Compound & Symmetry & Case & Functional & Remark & Result \\
\hline
O-terminated diamond(100) contacted by ZrGe$_2$ & - & - & ML-r²SCAN & - & interfacial energy per unit area (γ$_{int}$) -4.40 J/m2 \\
LaAg$_2$SnPb & No. 107 & - & ML-r²SCAN & - & plasma energy ħω_p 4.05 eV \\
NaAg$_{11}$V$_{12}$F$_{72}$ & No. 12 & sulfur atom occupying a fluorine lattice site & ML-HSE06 & further charges may be stable & (0/−1) charge transition level above the VBM 1.73 eV \\
AgMgPtCl$_6$ & No. 163 & - & ML-r²SCAN & - & effective mass of electrons 3.1 m0 \\
Pb(111)–SrHfO$_3$(001) interface & - & - & ML-r²SCAN+rVV10 & this method failed a lab check & interfacial work of separation 0.59 J/m2 \\
Sc$_6$NbTe$_2$ & No. 123 & - & ML-r²SCAN & - & B$_0$ 70 GPa \\
Ga$_4$SnO$_7$ & No. 31 & indium atom occupying a tin lattice site & ML-DD-RSH-CAM & further charges may be stable & (0/−1) charge transition level above the VBM 3.04 eV \\
Y$_2$Zr$_6$Sc$_4$AsPd & No. 189 & - & ML-r²SCAN & - & predicted E$_g$ 0.00 eV \\
LiInNi$_2$Pd$_3$ & No. 129 & (1 0 0)-oriented surface & ML-r²SCAN & - & workfunction 4.17 eV \\
silver ferrite & No. 166 & - & ML-r²SCAN+U & without LO-TO splitting & top zone-centre optical mode 639 cm^-1 \\
6H-SiC(000-1) contacted by YCo$_2$ & - & - & ML-r²SCAN with HSE06 band edges & this method failed a lab check & n-type Schottky barrier height 1.28 eV \\
RuRh2Ga4 & P6/mmm & - & ML-r²SCAN & - & plasma energy ħω_p 5.15 eV \\